Machine-learning estimates, not calculations

Formula & Case & Method & Remark & Result \\
\hline
sinoite (Si$_{2}$N$_{2}$O) & Ga substituting for N adjacent to F substituting for O & ML-estimated HSE06 & shallow levels aren't counted & E(0/1-) - E$_{VBM}$ 3.81 eV \\
wurtzite GaN & Mn interstitial defect adjacent to a N vacancy & ML-estimated HSE06 & shallow levels aren't counted & E(3+/2+) - E$_{VBM}$ 0.64 eV \\